Learned estimates of DFT results for possibly hypothetical materials.

an ML model of the study of a defect (r2SCAN, against HSE06's band edges, with one trapped carrier's self-interaction removed) run on CuCsTe₄ (space group P2₁3, no. 198), In_{Cu} center (remark: further charges may be stable) finished: defect formation energy for a midgap Fermi level, minimized over the allowed atomic chemical potentials = 1.0 eV